Machine-learning estimates, not calculations

{"compound": "Cu2O", "space_group": "Pn-3m", "system": "complex of Y on the Cu site and a Ni atom at an interstitial site", "method": "estimated HSE06", "remark": "shallow levels aren't counted", "transition level above valence band (+1/0) [eV]": 1.45}
{"compound": "wurtzite AlN", "system": "Hf replacing an Al atom next to an extra, interstitial Na atom", "method": "ML-HSE06", "binding energy (positive if they attract) (Fermi level at the valence band's top) [eV]": -0.41}
{"compound": "rutile SnO2", "system": "missing Sn atom next to interstitial Cu", "method": "ML-HSE06", "remark": "shallow levels aren't counted", "CBM-referenced depth of ε(-2/-3) [eV]": 0.01}
{"compound": "ZrO2", "space_group": "P42/nmc", "system": "Ca_i in the +2 charge state, tetragonal", "method": "ML-r2SCAN", "hopping barrier for long-range diffusion [eV]": 2.08}